These calculated values have been blurred a little, so none is exact

When As on N's site next to Mn on Ga's site in wurtzite GaN (P63mc) is calculated with approximate hybrid DFT (HSE06), the Ec − ε(2+/+) is 2.9 eV.